Approximate values from a learned model for real and hypothetical materials:

With ML-r2SCAN, we obtain for Nd2NiGaGe5 [Amm2] (remark: 4f levels left out) an estimated Eg of 0.00 eV.
Calculations on ScMnPdPt [F-43m, cubic] with ML-r2SCAN yield an estimated Eg of 0.00 eV.
With ML-r2SCAN, we obtain for ordered Mg0.25Zn0.75Cu2Ge2 [P21/m, monoclinic] an estimated Eg of 0.00 eV.
Calculations on Y5Zr2Se2 [Cmce, orthorhombic] with ML-r2SCAN+rVV10 yield an estimated Eg of 0.00 eV.
Calculations on CaSrH3F [Cmcm, orthorhombic] with ML-r2SCAN yield an estimated Eg of 2.77 eV.
With ML-r2SCAN, we obtain for La8CoRh2Pd [P2/m, monoclinic] an estimated Eg of 0.00 eV.
Calculations on AsBi2Se4 [R-3m, rhombohedral] with ML-r2SCAN+rVV10 yield an estimated Eg of 0.00 eV.
With ML-r2SCAN+rVV10, we obtain for KPbYCl6 [P-31c] an estimated Eg of 4.94 eV.
With ML-r2SCAN, we obtain for CaSc3Ag4 [P4/mmm, tetragonal] an estimated Eg of 0.00 eV.
With ML-r2SCAN+rVV10, we obtain for Ca3Y4Be2ZnSe12 [I-4, tetragonal] an estimated Eg of 2.07 eV.
With ML-r2SCAN, we obtain for Zr2MnN4 [Pmma, orthorhombic] an estimated Eg of 0.00 eV.
With ML-r2SCAN+U, we obtain for Ni3NbO6 [Pna21, orthorhombic] an estimated Eg of 0.77 eV.
Calculations on Ta2MoMn [Pmma, orthorhombic] with ML-r2SCAN yield an estimated Eg of 0.00 eV.
Calculations on MgB2C2 [Cmce, orthorhombic] with ML-SCAN yield an estimated Eg of 1.31 eV.
With ML-r2SCAN+rVV10, we obtain for CuHg3Al2 [P63/mmc, hexagonal] an estimated Eg of 0.00 eV.
Calculations on Nb5Mo4Fe [P4/mmm, tetragonal] with ML-r2SCAN yield an estimated Eg of 0.00 eV.